At the ML-r2SCAN with HSE06 band edges level, a missing Mg atom (v$_{Mg}$) in orthorhombic BaMgCdTe$_3$ (Cmcm) (at the chemical potential limit most favorable to the defect) (remark: further charges may be stable) shows a midgap formation energy of 0.34 eV.

According to an ML model of the study of a defect (r2SCAN+rVV10, against HSE06's band edges), a Co dopant on a Ge site (Co$_{Ge}$) in triclinic Ge$_4$OS$_3$ (P-1) (remark: further charges may be stable) has a defect formation energy E$_f$ (E$_F$ at midgap, most favorable chemical potentials) of 1.40 eV.

At the ML-r2SCAN+rVV10 with HSE06 band edges level, a W dopant on an Y site (W$_{Y}$) in monoclinic KSrCaYTe$_4$ (P2/m) (at the chemical potential limit most favorable to the defect) (remark: further charges may be stable) shows a midgap formation energy of 1.83 eV.

At the ML-r2SCAN+rVV10 with HSE06 band edges level, a Tb dopant on a Cd site (Tb$_{Cd}$) in monoclinic Ag$_2$CdGeTe$_3$Se (Cm) (at the chemical potential limit most favorable to the defect) (remark: further charges may be stable) shows a midgap formation energy of 1.63 eV.

According to an ML model of the study of a defect (r2SCAN, against HSE06's band edges), H in an interstitial position (H_i) in tetragonal K2TaPN4 (I-4, no. 82) (remark: further charges may be stable) has a defect formation energy E$_f$ (E$_F$ at midgap, most favorable chemical potentials) of 1.35 eV.

At the ML-r2SCAN with HSE06 band edges level, an Al-on-C antisite defect (Al$_{C}$) in hexagonal ErAl$_3$C$_3$ (P6$_3$/mmc) (at the chemical potential limit most favorable to the defect) (remark: further charges may be stable) shows a midgap formation energy of 4.24 eV.

At the ML-r2SCAN with HSE06 band edges level, N on O's site in AgCuAl2O4 (P-6m2) (in the growth that favours it most) (remark: further charges may be stable) shows a midgap formation energy of 4.06 eV.

According to ML-r2SCAN with HSE06 band edges, interstitial N (N$_{i}$) in rhombohedral Si$_5$O(PO$_4$)$_6$ (R-3) (at the chemical potential limit most favorable to the defect) (remark: further charges may be stable) has a midgap formation energy of 4.71 eV.

According to ML-r2SCAN with HSE06 band edges, an As dopant on a Se site (As$_{Se}$) in cubic BiIrSe (P2$_1$3) (at the chemical potential limit most favorable to the defect) (remark: further charges may be stable) has a midgap formation energy of 0.57 eV.

According to an ML model of the study of a defect (r2SCAN+rVV10, against HSE06's band edges), an As dopant on a Se site (As$_{Se}$) in monoclinic Li$_4$In$_6$Se$_{11}$ (C2) (remark: further charges may be stable) has a defect formation energy E$_f$ (E$_F$ at midgap, most favorable chemical potentials) of 1.18 eV.

According to ML-r2SCAN+rVV10 with HSE06 band edges, a Pt dopant on a Si site (Pt$_{Si}$) in monoclinic GeSiS$_3$ (P2$_1$/c) (at the chemical potential limit most favorable to the defect) (remark: further charges may be stable) has a midgap formation energy of 2.22 eV.

At the ML-r2SCAN+rVV10 with HSE06 band edges level, a Cd-on-Au antisite defect (Cd$_{Au}$) in tetragonal Au$_2$CdSiS$_4$ (I-42m) (at the chemical potential limit most favorable to the defect) (remark: further charges may be stable) shows a midgap formation energy of 0.38 eV.

At the ML model of the study of a defect (r2SCAN, against HSE06's band edges) level, V on In's site in InAl3P4 (P-43m) (remark: further charges may be stable) shows a defect formation energy E$_f$ (E$_F$ at midgap, most favorable chemical potentials) of 1.52 eV.

At the ML-r2SCAN with HSE06 band edges level, a C dopant on an As site (C$_{As}$) in cubic AlAs (F-43m) (at the chemical potential limit most favorable to the defect) (remark: further charges may be stable) shows a midgap formation energy of 1.07 eV.

At the ML-r2SCAN with HSE06 band edges level, interstitial H (H$_{i}$) in tetragonal CaTi(FeO$_3$)$_2$ (I4$_1$/amd) (at the chemical potential limit most favorable to the defect) (remark: further charges may be stable) shows a midgap formation energy of 0.34 eV.

According to ML-r2SCAN with HSE06 band edges, a Mn dopant on a Hf site (Mn$_{Hf}$) in monoclinic Hf$_3$O$_3$N$_2$ (Cm) (at the chemical potential limit most favorable to the defect) (remark: further charges may be stable) has a midgap formation energy of 2.17 eV.